Surrogate-model predictions

[ML-HSE06] theta-Al2O3, Mg–S defect pair (Mg_Al–S_O) (remark: shallow levels aren't counted): transition level above valence band (+1/0) = 1.82 eV